Rough figures, taken from calculations and perturbed at random

m-HfO2, substitutional Si on the Hf sublattice next to W substituting for Hf / approximate HSE06 / energy lowering upon pairing, Si_Hf(-1) + W_Hf(0) → Si_Hf–W_Hf(-1): 0.14 eV